According to ML-r²SCAN, FeCoSi4Ti2 [P4/mmm] has a ħω_p of 2.97 eV. According to ML-r²SCAN, amorphous Fe62B19Co14Si5 (remark: a learned potential made the glass) has a formation energy per atom of -0.01 eV atom⁻¹. According to ML-r2SCAN+rVV10, cubic Pt (100) on a cubic Lu₂O₃ (110) substrate (remark: this method failed a lab check) has a work of separation (WoS) of 1.79 J/m^2. At the ML-r2SCAN+rVV10 level, scheelite-structured SrMoO₄ (112) with an Au (001) overlayer (remark: this method failed a lab check) shows an interfacial cleavage energy of 0.57 J/m^2.